# Values estimated by a neural network (not calculations)

Hg in Au at 700 K; ML-r2SCAN; grain boundary segregation free energy: -0.3 eV
Li-doped Ru at 500 K; ML-r2SCAN; grain boundary segregation free energy: -0.5 eV
Li-doped Mo at 550 K; ML-r2SCAN; grain boundary segregation free energy: -0.6 eV
Sb-doped Pd at 750 K; ML-r2SCAN; grain boundary segregation free energy: -0.3 eV
Sr-doped Ag at 600 K; ML-r2SCAN; grain boundary segregation free energy: -0.9 eV
Pd in Mo at 550 K; ML-r2SCAN; grain boundary segregation free energy: -1.2 eV
H-doped Pd at 450 K; ML-r2SCAN; grain boundary segregation free energy: -0.1 eV
O-doped Ni at 550 K; ML-r2SCAN; grain boundary segregation free energy: -1.3 eV
Mn in Ni at 650 K; ML-r2SCAN; grain boundary segregation free energy: -0.2 eV
Tl in Co at 600 K; ML-r2SCAN; grain boundary segregation free energy: -0.9 eV
Tl-doped Al at 900 K; ML-r2SCAN; grain boundary segregation free energy: -0.7 eV
O-doped Ru at 800 K; ML-r2SCAN; grain boundary segregation free energy: -1.4 eV
Te-doped Pt at 500 K; ML-r2SCAN; grain boundary segregation free energy: -0.8 eV
Na in Rh at 600 K; ML-r2SCAN; grain boundary segregation free energy: -0.7 eV
La in Ir at 700 K; ML-r2SCAN; grain boundary segregation free energy: -2.2 eV
Mg in Ru at 400 K; ML-r2SCAN; grain boundary segregation free energy: -0.6 eV